At the ML-DFT-PBEsol level, a Zr$_3$C$_2$(11-20) slab (No. 167) shows a surface energy per unit area of 2.45 J/m^2.